# Machine-learning estimates for known or invented materials (not simulated directly)

We ran ML-r2SCAN meta-GGA on alumina with a HfSn overlayer (remark: a learned potential made the glass; this method failed a lab check) and found that its effective work function (EWF) is 3.98 eV.

We ran ML-r2SCAN meta-GGA on hafnium oxide with a Ti3Sb overlayer (remark: a learned potential made the glass; this method failed a lab check) and found that its effective work function (EWF) is 3.54 eV.

We ran ML-r2SCAN meta-GGA on zirconia with a largely disordered NbTi overlayer (remark: a learned potential made the glass; this method failed a lab check) and found that its effective work function (EWF) is 3.67 eV.

We ran ML-r2SCAN meta-GGA on alumina with a crystalline Ta3AlC4 overlayer (remark: a learned potential made the glass; this method failed a lab check) and found that its effective work function (EWF) is 3.79 eV.

We ran ML-r2SCAN meta-GGA on PtCa on amorphous SiO2 (remark: a learned potential made the glass; this method failed a lab check) and found that its effective work function (EWF) is 3.05 eV.

When hafnium oxide with a cadmium overlayer is calculated with ML-r2SCAN meta-GGA (remark: a learned potential made the glass; this method failed a lab check), the effective work function (EWF) is 3.83 eV.

When alumina with a Mg3Zr overlayer, with 4.5 O/nm² at the interface is calculated with ML-r2SCAN meta-GGA (remark: a learned potential made the glass; this method failed a lab check), the effective work function (EWF) is 3.32 eV.

When alumina with a Mg3Al overlayer is calculated with ML-r2SCAN meta-GGA (remark: a learned potential made the glass; this method failed a lab check), the effective work function (EWF) is 3.39 eV.

When zirconia with a crystalline Cr3Mo overlayer is calculated with ML-r2SCAN meta-GGA (remark: a learned potential made the glass; this method failed a lab check), the effective work function (EWF) is 3.92 eV.

When alumina with a crystalline NbWC2 overlayer, with 7 O/nm² at the interface is calculated with ML-r2SCAN meta-GGA (remark: a learned potential made the glass; this method failed a lab check), the effective work function (EWF) is 4.79 eV.

When crystalline Al3Mo on amorphous Al2O3 is calculated with ML-r2SCAN meta-GGA (remark: a learned potential made the glass; this method failed a lab check), the effective work function (EWF) is 3.78 eV.

We ran ML-r2SCAN meta-GGA on hafnium oxide with a Co3W overlayer (remark: a learned potential made the glass; this method failed a lab check) and found that its effective work function (EWF) is 4.18 eV.

We ran ML-r2SCAN meta-GGA on alumina with a crystalline Ir3Ru overlayer (remark: a learned potential made the glass; this method failed a lab check) and found that its effective work function (EWF) is 5.26 eV.

We ran ML-r2SCAN meta-GGA on zirconia with a Sb3Hf overlayer, with 7 O/nm² at the interface (remark: a learned potential made the glass; this method failed a lab check) and found that its effective work function (EWF) is 4.37 eV.

We ran ML-r2SCAN meta-GGA on silica with an Ag3W overlayer (remark: a learned potential made the glass; this method failed a lab check) and found that its effective work function (EWF) is 3.95 eV.

We ran ML-r2SCAN meta-GGA on alumina with a CoBa overlayer (remark: a learned potential made the glass; this method failed a lab check) and found that its effective work function (EWF) is 3.24 eV.

We ran ML-r2SCAN meta-GGA on crystalline Ti3YC4 on amorphous Al2O3 with 4.5 O/nm² between them (remark: a learned potential made the glass; this method failed a lab check) and found that its effective work function (EWF) is 3.58 eV.

When Pb3Pt on amorphous HfO2 with 7 O/nm² between them is calculated with ML-r2SCAN meta-GGA (remark: a learned potential made the glass; this method failed a lab check), the effective work function (EWF) is 5.05 eV.

When zirconia with an Au3Ca overlayer is calculated with ML-r2SCAN meta-GGA (remark: a learned potential made the glass; this method failed a lab check), the effective work function (EWF) is 3.82 eV.

When zirconia with a crystalline Ta3La overlayer is calculated with ML-r2SCAN meta-GGA (remark: a learned potential made the glass; this method failed a lab check), the effective work function (EWF) is 3.55 eV.

When largely disordered Lu3Pd on amorphous ZrO2 is calculated with ML-r2SCAN meta-GGA (remark: a learned potential made the glass; this method failed a lab check), the effective work function (EWF) is 3.51 eV.

We ran ML-r2SCAN meta-GGA on hafnium silicate with an Ir3Hf overlayer (remark: a learned potential made the glass; this method failed a lab check) and found that its effective work function (EWF) is 4.57 eV.

We ran ML-r2SCAN meta-GGA on silica with a W3Os overlayer (remark: a learned potential made the glass; this method failed a lab check) and found that its effective work function (EWF) is 4.26 eV.

We ran ML-r2SCAN meta-GGA on alumina with an Au3Hf overlayer, with 7 O/nm² at the interface (remark: a learned potential made the glass; this method failed a lab check) and found that its effective work function (EWF) is 5.25 eV.

When hafnium oxide with a HfMg overlayer, with 2 O/nm² at the interface is calculated with ML-r2SCAN meta-GGA (remark: a learned potential made the glass; this method failed a lab check), the effective work function (EWF) is 3.40 eV.

We ran ML-r2SCAN meta-GGA on hafnium oxide with a Bi3Ir overlayer, with 4.5 O/nm² at the interface (remark: a learned potential made the glass; this method failed a lab check) and found that its effective work function (EWF) is 4.91 eV.

When alumina with a crystalline MoRe overlayer is calculated with ML-r2SCAN meta-GGA (remark: a learned potential made the glass; this method failed a lab check), the effective work function (EWF) is 4.44 eV.

When hafnium silicate with a Ti3Si overlayer, with 2 O/nm² at the interface is calculated with ML-r2SCAN meta-GGA (remark: a learned potential made the glass; this method failed a lab check), the effective work function (EWF) is 4.04 eV.

We ran ML-r2SCAN meta-GGA on alumina with a crystalline Ta3Tl overlayer, with 7 O/nm² at the interface (remark: a learned potential made the glass; this method failed a lab check) and found that its effective work function (EWF) is 4.13 eV.

We ran ML-r2SCAN meta-GGA on hafnium oxide with a crystalline MoZn overlayer, with 2 O/nm² at the interface (remark: a learned potential made the glass; this method failed a lab check) and found that its effective work function (EWF) is 4.39 eV.

When HfCa on amorphous SiO2 is calculated with ML-r2SCAN meta-GGA (remark: a learned potential made the glass; this method failed a lab check), the effective work function (EWF) is 2.98 eV.

We ran ML-r2SCAN meta-GGA on crystalline Zr3TiN4 on amorphous Al2O3 with 2 O/nm² between them (remark: a learned potential made the glass; this method failed a lab check) and found that its effective work function (EWF) is 3.95 eV.